Machine-learning estimates, not calculations

## I4/m Nb5Se4(110) on Pm-3m ThTe(100)
ML-predicted r2SCAN+rVV10 results
work of separation (WoS): 2.3 J m⁻²

## Pnma Ca2Ge(100) on I41/a HfGeO4(103)
ML-predicted r2SCAN+rVV10 results
work of separation (WoS): 2.26 J m⁻²

## P63/mmc Ti2GaN(0001) on Pm-3n Nb3Te(110)
ML-predicted r2SCAN+rVV10 results
work of separation (WoS): 4.16 J m⁻²

## film of fcc Cu(110) on cubic pyrochlore Ca₂Ta₂O₇(100)
ML-predicted r2SCAN+rVV10 results
remark: this method failed a lab check: work of separation
work of separation (WoS): 0.87 J m⁻²

## film of trigonal MgBe₂N₂(0001) on cubic Ge(110)
ML-predicted r2SCAN+rVV10 results
work of separation (WoS): 0.55 J m⁻²

## film of orthorhombic FeP₂(010) on M'-type GdTaO₄(001)
ML-predicted r2SCAN+rVV10 results
work of separation (WoS): 1.27 J m⁻²

## Pt₃Sn(111)/LiGaO₂(010) (β-NaFeO2 structure)
ML-predicted r2SCAN+rVV10 results
remark: this method failed a lab check: a work of adhesion's change between two substrates
interfacial cleavage energy: 1.41 J m⁻²

## film of CsCl-type ErMg(111) on body-centered cubic Mo(111)
ML-predicted r2SCAN+rVV10 results
work of separation (WoS): 3.59 J m⁻²

## film of hexagonal Ti₂InN(101̄0) on chalcopyrite AgGaTe₂(101)
ML-predicted r2SCAN+rVV10 results
remark: this method failed a lab check: work of separation
work of separation (WoS): 0.96 J m⁻²

## film of hexagonal AuSn(101̄1) on cubic Na₂S(111)
ML-predicted r2SCAN+rVV10 results
remark: this method failed a lab check: work of separation
work of separation (WoS): 0.7 J m⁻²

## Pm-3m LiTl(110) on P4132 Nb3Al2C(100)
ML-predicted r2SCAN+rVV10 results
work of separation (WoS): 2.04 J m⁻²

## film of cubic LaPb₃(111) on cubic Laves phase PrMg₂(111)
ML-predicted r2SCAN+rVV10 results
work of separation (WoS): 1.59 J m⁻²